To the reader: each result here is what a machine-learned model estimates the named functional would give, not a calculation or measurement. Some random noise has been added.

At the ML-predicted DFT (r2SCAN) level, the segregation energy (dopant energy at the best interface site minus that inside the semiconductor) for a substitutional Zn atom placed at the TiPt3-on-Si(110) interface (remark: an idealized interface) is -1.94 eV.
Entry for the indium–nitrogen complex (InGe–NGe) in zinc-blende Si0.5Ge0.5 (ordered alloy structure): ML-predicted hybrid DFT (HSE06) Eb (positive = bound) for neutral pair from neutral constituents = 1.10 eV.
Estimated binding energy Eb (> 0 is attractive) for neutral defects for Bi on Si's site next to Sr on Ge's site in zinc-blende SiGe (F-43m, an ordered alloy) (ML-predicted hybrid DFT (HSE06)): 2.07 eV.
Going by ML-predicted hybrid DFT (HSE06), the association energy (neutral pair from neutral constituents, positive if bound) for the Se–C complex (Se_O–C_Sn) in cassiterite (SnO2) should be about 2.1 eV.
If you need the association energy for neutral defects (positive = bound) for a F-on-O substitution adjacent to a H-on-O substitution in m-HfO2, ML-predicted hybrid DFT (HSE06) gives about 2.65 eV.
Note on Re(0001) deposited over F at 0.73 monolayer coverage on TiO2(101) (rutile type) (remark: this method failed a lab check: a work of adhesion's change between two substrates): interfacial work of separation (both surfaces relaxed, impurity retained by the one that binds it more strongly) with ML-predicted r2SCAN+rVV10 is 0.9 J m-2.
In the ML-predicted DFT (r2SCAN) description of the H_i defect at the interface between HfSi (FeB type) and Ge(110) (remark: an idealized interface), the interfacial segregation energy is -1.7 eV.
Within the ML-predicted DFT (r2SCAN) approximation, the bulk-to-interface transfer energy (dopant energy at the best interface site minus that in the semiconductor) for B at a site normally held by Si sitting between the LaRh3 film and the Si(111) surface (remark: an idealized interface) takes the value about -0.56 eV.
We report the ML-predicted DFT (r2SCAN) relaxed adhesion energy (work per area to split the interface, minimized over which surface keeps the impurity) for SiO2(110) (rutile type) coated with Bi(0001), with 8.7e14 Si atoms per square centimetre at the boundary (remark: not checked against measurements) as 0.7 J m-2.
As for the Mo interstitial in the interfacial region of TiO2/Si(001) (remark: an idealized interface; a learned potential made the glass), the minimum segregation energy (interface minus semiconductor interior, at the most favourable site) with ML-predicted DFT (r2SCAN) comes out at about -0.3 eV.
The ML-predicted DFT (r2SCAN) data give the dopant segregation energy for ZrGe on Ge(001) with B at a site normally held by Ge at the interface (remark: an idealized interface) as about -0.7 eV.
In ML-predicted r2SCAN+rVV10, the work of adhesion (energy per area to part the interface into relaxed surfaces, leaving the impurity where the energy is lower) associated with the Ru(0001)-on-Fe2P-structured Pd2Si(11-21) interface carrying B at 0.88 monolayer coverage (remark: this method has passed no lab check, and failed one on pairs that react) is 3.3 J m-2.
Q: What is the ML-predicted DFT (r2SCAN) bulk-to-interface transfer energy (dopant energy at the best interface site minus that in the semiconductor) for an interstitial Ta atom placed at the Al2Mg2O5-on-Si(001) interface (remark: an idealized interface; a learned potential made the glass)? A: -0.86 eV.
Our ML-predicted hybrid DFT (HSE06) estimate of the binding energy of the complex for neutral pair from neutral constituents (positive if bound) for W on a lattice site neighboring W at an interstitial site in silicon-I is 1.9 eV.
In the case of the Pt_i defect located at the Si(001)/Hf3Si2 (U3Si2 type) boundary (remark: an idealized interface), the dopant segregation energy from ML-predicted DFT (r2SCAN) is about -2.2 eV.
